Approximate values from a learned model for possibly hypothetical materials (not first-principles results)

ML-r2SCAN meta-GGA gives amorphous In80Si8Sn6La6 oxide (remark: a learned potential made the glass) an εs of 15.8.